Machine-learning estimates for known or invented materials:

Calculations on non-crystalline SiN$_{1.941}$ (3.016 g/cc) with ML-r²SCAN+rVV10 (remark: a learned potential made the glass) yield a formation energy per atom of -0.9 eV atom⁻¹.
Calculations on Pt$_2$TaSbSe$_2$ in P2$_1$ with ML-DFT-r2SCAN yield a bulk elastic modulus of 113 GPa.
Calculations on Rh6PtSn in C2/m with ML-DFT-r2SCAN yield a predicted band-gap energy of 0.0 eV.
With ML-DFT-r2SCAN, we obtain for Na$_4$Pa$_3$Nb$_3$Ag$_2$O$_{18}$ in Cm a predicted band-gap energy of 2.5 eV.
With ML-DD-RSH-CAM, we obtain for a H interstitial in tellurium in P3$_1$21 (remark: further charges may be stable) a (+/0) CTL above the VBM of 0.5 eV.
With ML-r²SCAN+rVV10 with HSE06 band edges, we obtain for the cubic Mg$_3$NF$_3$(100)/cubic BaSnO$_3$(110) heterointerface a ΔE$_v$ (Mg$_3$NF$_3$ relative to BaSnO$_3$) of 1.2 eV.
Calculations on MnPbO$_3$ in R3 with ML-r²SCAN, quasi-harmonic to first order yield a r2SCAN-calculated average linear thermal expansivity at T = 300 K of 9 ppm/°C.
Calculations on Be$_{13}$C$_5$N$_2$ in P-3m1 with ML-r²SCAN+rVV10 yield a hole effective mass of 0.6 m_0.
Calculations on Zn$_2$Ge$_3$O$_8$ in Pmn2$_1$ with ML-r²SCAN+U yield a hole effective mass of 4 m_0.
Calculations on the interface of β-(In$_x$Ga$_{1-x}$)$_2$O$_3$ (x = 0.25) with β-Al$_x$In$_{1-x}$GaO$_3$ (x = 0.75) (substrate: β-Al$_{1.5}$Ga$_{0.5}$O$_3$(−201)) with an ML model of a dielectric-dependent hybrid + spin-orbit coupling (remark: this method failed a lab check) yield a ΔE$_v$ (β-In$_{0.5}$Ga$_{1.5}$O$_3$ relative to β-Al$_{0.75}$In$_{0.25}$GaO$_3$) of 0.3 eV.
Calculations on the interface of NaSbO$_3$ with SrZrO$_3$ (substrate: Ba$_{0.5}$Sr$_{0.5}$TiO$_3$(001)) with an ML model of a dielectric-dependent hybrid + spin-orbit coupling (remark: this method failed a lab check) yield a ΔE$_v$ (NaSbO$_3$ relative to SrZrO$_3$) of -0.3 eV.
Calculations on Mg8Co4B in Fd-3m with ML-DFT-r2SCAN yield a ħω_p of 2.6 eV.
Calculations on the (410) surface of BaZnGe2 in Pnma with ML-DFT-r2SCAN yield a work function of 3.3 eV.
With ML-DFT-r2SCAN, we obtain for Zn$_5$Ga$_5$Si$_4$Ni$_3$Ag$_3$ in P2$_1$/m (remark: without LO-TO splitting) a top zone-centre optical mode of 359 cm^-1.
With ML-DFT-r2SCAN, we obtain for Lu$_5$Sc$_5$Te$_2$S$_{10}$ in P3 a ρ(300 K) of 60 μΩ cm.
Calculations on C$_{14}$H$_{21}$NO$_2$S in P1 with ML-r²SCAN+rVV10 yield a modulus of rigidity (G) of 5 GPa.
Calculations on a neutral vacancy on the Y sublattice in Ca$_3$Y$_2$O$_6$ in I4/mmm (Y-rich) with ML-DFT-r2SCAN yield an E$_f$ of 11.7 eV.
With ML-DFT-r2SCAN, we obtain for non-crystalline Hf$_{22.4}$La$_{7.8}$Sc$_{5.3}$O$_{64.5}$ (remark: a learned potential made the glass) a static relative permittivity ε$_r$ of 21.
Calculations on Tl(0001) on YAlO3(001) (orthorhombic perovskite structure) with ML-r²SCAN+rVV10 with HSE06 band edges yield an n-type barrier height of 3.3 eV.
With ML-r²SCAN+rVV10 with HSE06 band edges, we obtain for the rhombohedral ZnPtF$_6$(01-12)/orthorhombic MgGeN$_2$(010) heterointerface a ΔE$_v$ (ZnPtF$_6$ relative to MgGeN$_2$) of -1.1 eV.
With ML-DFT-r2SCAN, we obtain for Na$_2$Ca$_2$Al$_8$MoO$_{18}$ in I4$_1$/a a heat of formation of -3.1 eV atom⁻¹.
Calculations on non-crystalline Zn$_{36.7}$Ga$_{4.8}$Mg$_{4.8}$In$_{1.9}$O$_{51.7}$ with ML-r²SCAN+rVV10 (remark: a learned potential made the glass) yield a Young modulus of 94 GPa.
Calculations on tetragonal Nb$_3$Si$_2$(100)/tetragonal Cu$_2$ZnSiTe$_4$(001) with ML-r²SCAN+rVV10 with HSE06 band edges (remark: this method failed a lab check) yield an n-type barrier height of 0.5 eV.
Calculations on CaNa$_2$V$_4$O$_{12}$ in P4/nbm with ML-DFT-HSE06 yield a predicted band-gap energy of 4.5 eV.
Calculations on TaNb$_2$Al$_3$Pt$_3$ in C2 with ML-DFT-r2SCAN yield a static relative permittivity of 27.
With ML-DFT-r2SCAN, we obtain for a largely disordered Hf$_3$Cu/Al$_2$O$_3$ stack, with 7 interfacial O atoms per nm² (remark: a learned potential made the glass) an unrelaxed W$_{ad}$ of 3.0 J m-2.
With ML-r²SCAN+U, we obtain for nickel(II) metaphosphate in P321 a hole effective mass of 9 m_0.
Calculations on Cs2AgTaTe4 in C2 with ML-DFT-r2SCAN yield an ion-clamped dielectric constant (r²SCAN) of 5.2.
With ML-DFT-HSE06, we obtain for LiLa5Si4ON10 in P1 an electronic part of the relative permittivity (ε$_{el}$) of 5.5.
Calculations on a substitutional Ag impurity at the Sc site in ScTa$_9$Ga$_4$N$_{20}$ in P1 with ML-DFT-HSE06 (remark: further charges may be stable) yield a (0/-) CTL above the VBM of 0.9 eV.
Calculations on amorphous Sc85Lu15 oxide with ML-r²SCAN with HSE06's shift (remark: a learned potential made the glass; this method failed a lab check) yield a predicted Tauc gap of 5.4 eV.
With ML-r²SCAN with HSE06 band edges, we obtain for a substitutional Cl impurity at the O site in Ni$_3$ZnO$_4$ in Pmmm (in the growth that favours it most) (remark: further charges may be stable) a defect formation energy at mid-gap of 2.6 eV.